Surrogate-model predictions

titanium aluminide (101) on Sc-terminated scandium diboride (0001) | ML-predicted r2SCAN+rVV10 (remark: this method has passed no lab check, and failed one on pairs that react) | reversible work per unit area to separate the interface into two free surfaces 3.08 J/m2